Approximate values from a learned model for real and hypothetical materials (not calculations)

cubic ordered GaSb0.125P0.875 [F-43m], O-on-Sb substitution / ML-hybrid DFT (HSE06) (remark: further charges may be stable) / acceptor ionization energy (0/−): 1.11 eV
monoclinic BaSi7N10 [Pc], Pr-on-Ba substitution / ML-hybrid DFT (HSE06) (remark: further charges may be stable; 4f levels left out) / acceptor ionization energy (0/−): 4.53 eV
La2MgZnSe5 [Cmc21], Zn vacancy / ML-DD-RSH-CAM (remark: further charges may be stable) / acceptor ionization energy (0/−): 0.68 eV
monoclinic Ba4In3GaSnAs8 [Pc], Fe-on-Ga substitution / ML-hybrid DFT (HSE06) (remark: further charges may be stable) / acceptor ionization energy (0/−): 0.32 eV
ZnSnP2 [I-42d], P vacancy / ML-hybrid DFT (HSE06) (remark: further charges may be stable) / acceptor ionization energy (0/−): 0.97 eV
Ba3Al2F12 [Pnnm], O on F's site / ML-r2SCAN with HSE06 band edges (remark: further charges may be stable) / acceptor ionization energy (0/−): 3.46 eV
rhombohedral CdIn4As4S [R3m], C-on-As substitution / ML-r2SCAN+rVV10 with HSE06 band edges (remark: further charges may be stable) / acceptor ionization energy (0/−): 0.03 eV
Zn2InOF5 [Cmm2], S on F's site / ML-hybrid DFT (HSE06) (remark: further charges may be stable) / acceptor ionization energy (0/−): 1.97 eV
trigonal B2P2O7F2 [P3], Be-on-B substitution / ML-DD-RSH-CAM (remark: further charges may be stable) / acceptor ionization energy (0/−): 3.66 eV
tetragonal magnesium zirconium nitride (MgZrN2) [I41/amd], Si-on-Zr substitution / ML-hybrid DFT (HSE06) (remark: further charges may be stable) / acceptor ionization energy (0/−): 1.92 eV
monoclinic copper chromium zirconium sulfide (CuCrZrS4) [P2], Cl-on-S substitution / ML-r2SCAN+rVV10 with HSE06 band edges (remark: further charges may be stable) / acceptor ionization energy (0/−): 1.51 eV
rhombohedral AuSF [R-3], vacancy on the F sublattice / ML-hybrid DFT (HSE06) (remark: further charges may be stable) / acceptor ionization energy (0/−): 2.14 eV